Predictions of a model fitted to DFT for known or invented materials (not first-principles results):

* C10H2N4O8Pb3 (space group C2/c, No. 15): ML-DD-RSH-CAM with spin-orbit coupling estimated bandgap 4.79 eV
* Cs4MoS7 (space group R3): ML-hybrid DFT (HSE06) estimated bandgap 1.83 eV
* As2 Ba1 Cd1 Sr1 (space group Cmc2_1, No. 36): ML-hybrid DFT (HSE06) estimated bandgap 1.22 eV
* Bi2 O1 (space group P2_1/m, No. 11): ML-hybrid DFT (HSE06) estimated bandgap 0.00 eV
* Zn4AsPI2 (space group I-4): ML-hybrid DFT (HSE06) estimated bandgap 2.44 eV
* TlOs2O8 (space group C2/m): ML-hybrid DFT (HSE06) estimated bandgap 0.00 eV
* As1 Au1 Sr2 (space group R-3m, No. 166): ML-G0W0 with spin-orbit coupling estimated bandgap 1.15 eV
* Cd1 Mg2 Se3 (space group C2/m, No. 12): ML-hybrid DFT (HSE06) estimated bandgap 1.83 eV
* Be8 Na6 O11 (space group P-1, No. 2): ML-hybrid DFT (HSE06) estimated bandgap 5.34 eV
* Ag1 Cl9 Mn2 Tl3 (space group P-3m1, No. 164): ML-hybrid DFT (HSE06) estimated bandgap 0.00 eV
* In2 O6 Te1 (space group Pbcn, No. 60): ML-DD-r2SCANH with spin-orbit coupling estimated bandgap 3.92 eV
* B2 Ba1 La1 Te6 (space group C2/c, No. 15): ML-hybrid DFT (HSE06) estimated bandgap 0.00 eV